# Neural-network predictions for possibly hypothetical materials

Formula	Symmetry	Case	Method	Remark	Result
β-AlIn0.25Ga0.75O3/β-Al0.75In0.5Ga0.75O3 on β-Al0.25Ga1.75O3(010)	-	-	an ML model of a dielectric-dependent hybrid + SOC	this method failed a lab check	hole barrier from the first layer into the second -0.1 eV
Mg2Ir2Si	Immm, No. 71	-	ML-r2SCAN	-	plasma frequency 5.6 eV
Ba2CaWO6 (barium calcium tungstate)	I4/m, No. 87	Li substitutional on Ca (Li_Ca)	ML-r2SCAN with HSE06 band edges	further charges may be stable	transition level above valence band (0/-1) 1.0 eV
Ba2BiTaO6	Fm-3m, No. 225	(110) slab	ML-r2SCAN	-	ionization potential 5.5 eV
Sc0.67Ge0.33O0.867N0.532 glass	-	-	ML-HSE06	a learned potential made the glass	predicted gap with tail states 3.7 eV
68.1MgO-22SiO2-9.9Al2O3 glass (mol%)	-	-	ML-HSE06	a learned potential made the glass	predicted gap with tail states 4.9 eV
K2Na2P2S6	C2/m	-	ML-r2SCAN+rVV10	-	predicted band gap 3.0 eV
Ba8Ta14WTcO48	P312	-	ML-r2SCAN	-	mean lattice thermal conductivity with one isotope of each element at 300 K by the Boltzmann equation in r2SCAN 2.1 W/(m K)
TeRuSb	F-43m, No. 216	neutral vacant Ru site (Vac_Ru), μ_Ru at the Ru-rich limit	ML-r2SCAN	-	formation energy 0.3 eV
Sr0.5Pb0.5HfO3/LaGa0.25Sc0.75O3 on GdScO3(001)	-	-	an ML model of a dielectric-dependent hybrid + SOC	this method failed a lab check	electron barrier from the first layer into the second 1.6 eV
PbOs2O6	P-31m, No. 162	-	ML-HSE06	-	electronic permittivity 9
Ra2NiTe3O12	R-3m, No. 166	-	ML-r2SCAN+U	-	hole mass 4 m_e
Nb3V3Pt16	P2, No. 3	-	ML-r2SCAN	-	predicted band gap 0.0 eV
Ti3ZnC2 MAX phase	-	neutral vacant Ti site (Vac_Ti), μ_Ti at the Ti-rich limit	ML-r2SCAN	-	formation energy 5.1 eV
73.4TiO2-26.6Ga2O3 glass (mol%)	-	-	ML-r2SCAN	a learned potential made the glass	static dielectric constant 20
InAsSb (Sb content 12.5%)/GaSb on a (001) InP substrate	-	-	ML-HSE06 + SOC	this method failed a lab check	hole barrier from the first layer into the second -0.5 eV
Mg3(BO3)2 (magnesium orthoborate)	R-3c, No. 167	Mg self-interstitial (Mg_i), at the allowed chemical potentials that minimize its formation energy	ML-r2SCAN with HSE06 band edges	further charges may be stable	formation energy with Fermi level in mid gap 3.0 eV
Cd11Zn4OsO16	Cm, No. 8	-	ML-HSE06	-	predicted band gap 0.1 eV
Mo2NiPt3	Pmmm	-	ML-r2SCAN	-	predicted band gap 0.0 eV
AlSb/Zn0.3125Mg0.6875Se0.3125Te0.6875 on GaP0.0625Sb0.9375(001)	-	-	ML-HSE06 + SOC	this method failed a lab check	electron barrier from the first layer into the second -0.1 eV
Ti2Co2BiSb	Pm, No. 6	(31-3) slab	ML-r2SCAN	-	surface energy 1.7 J/m2
Ca2Sr2Bi2O	I4/mmm, No. 139	Ca_i migration, ion charge: 2, path: the easiest	ML-HSE06 on a learned potential's paths	-	migration barrier 0.9 eV
NiSeS	P3m1, No. 156	-	ML-r2SCAN+rVV10	-	predicted band gap 0.0 eV
Rb2Eu3BO4N2	P-1	-	ML-r2SCAN	-	electronic permittivity by r2SCAN 4.7
Ac6La4Nd10H5	Pmmn, No. 59	neutral vacant Ac site (Vac_Ac), μ_Ac at the Ac-rich limit	ML-r2SCAN+rVV10	-	formation energy 1.6 eV
Pb4MgOS4	I4/m, No. 87	-	ML-r2SCAN+rVV10	-	static dielectric constant 72
BiGaTe3	P2_1/m, No. 11	-	ML-r2SCAN+rVV10	without LO-TO splitting	highest zone-center phonon 236 cm-1
NiIr	R-3m, No. 166	(01-15) slab	ML-r2SCAN	-	work function 5.1 eV
Fm-3m CaO(100) on I4/mcm RbN3(112)	-	-	ML-r2SCAN+rVV10 with HSE06 band edges	-	valence offset (film less substrate) 0.8 eV
Ba3Pd4Bi2	Pmma, No. 51	-	ML-HSE06	-	predicted band gap 0.0 eV
interface between YAg and GaN(000-1)	-	-	ML-r2SCAN	-	interface energy 0.2 J/m²
YTa3N4	P63/mmc	-	ML-HSE06	-	predicted band gap 0.0 eV